Sr4Ca28Sb8P8SO7 (space group C2/c, #15)
functional: ML-DFT-r2SCAN
remark: without LO-TO splitting
highest zone-center phonon frequency: 462 cm-1

largely disordered LuZr/HfO2 interface
functional: ML-DFT-r2SCAN
remark: a learned potential made the glass; this method failed a lab check
effective work function: 3.4 eV

BaLaAlO4 (space group I4mm, #107)
functional: ML-r²SCAN, without spin-orbit coupling, over all directions
mean electron effective mass: 0.6 m_e

PbTiO3/AgNbO3 on KNbO3(001)
functional: an ML model of a dielectric-dependent hybrid + spin-orbit coupling
remark: this method failed a lab check
hole barrier from the first layer into the second: 0.3 eV